crystal; symmetry; system; theory; defect formation enthalpy ΔHf [eV]
OsO3; R-3c; neutral O vacancy, O-rich; ML-r2SCAN meta-GGA; 2.30
monoclinic LuLaSiO5; No. 14; point defect V_{O} (q = 0), μ_O at the O-rich limit; ML-r2SCAN meta-GGA; 6.09
Ag2TiTeO6; Pc; neutral O vacancy, O-rich; ML-r2SCAN meta-GGA; 2.05
orthorhombic CuAsSe; No. 62; point defect V_{Cu} (q = 0), μ_Cu at the Cu-rich limit; ML-r²SCAN+rVV10; 0.28
Fe5IrB2; I4/mcm; neutral Ir vacancy, Ir-rich; ML-r2SCAN meta-GGA; 2.05
trigonal ThSr2N3; No. 164; point defect V_{N} (q = 0), μ_N at the N-rich limit; ML-r2SCAN meta-GGA; 0.63
GaSi3Ir4; Pm-3m; neutral Si vacancy, Si-rich; ML-r2SCAN meta-GGA; -0.74
monoclinic ordered Cd0.75Zn0.25S; No. 4; point defect V_{S} (q = 0), μ_S at the S-rich limit; ML-r²SCAN+rVV10; 2.95
cubic Zr3Ta3N; No. 227; point defect V_{N} (q = 0), μ_N at the N-rich limit; ML-r2SCAN meta-GGA; 4.08
cubic ordered InSb0.25P0.75; No. 215; point defect V_{Sb} (q = 0), μ_Sb at the Sb-rich limit; ML-r²SCAN+rVV10; 2.47
monoclinic SiSe2 (silicon diselenide); No. 14; point defect V_{Se} (q = 0), μ_Se at the Se-rich limit; ML-r²SCAN+rVV10; 1.97
SrYO3; Pnma; neutral Sr vacancy, Sr-rich; ML-r2SCAN meta-GGA; 8.72
cubic In5LiSe8; No. 216; point defect V_{Li} (q = 0), μ_Li at the Li-rich limit; ML-r²SCAN+rVV10; 3.08
TaPd2Ti; I4/mmm; neutral Ti vacancy, Ti-rich; ML-r2SCAN meta-GGA; 2.10
Zr3S; R32; neutral S vacancy, S-rich; ML-r2SCAN meta-GGA; 4.64
tetragonal Co2Bi2SrSi3O12; No. 142; point defect V_{O} (q = 0), μ_O at the O-rich limit; ML-r²SCAN+U; 4.99